Estimates, from a fitted model

Thanks — so RbLi2P has an ML-estimated ionization potential I_p of 2.70 eV, right?
Assume the ML-estimated ionization potential of Eu3In3As5 (R-3c) is 4.1 eV.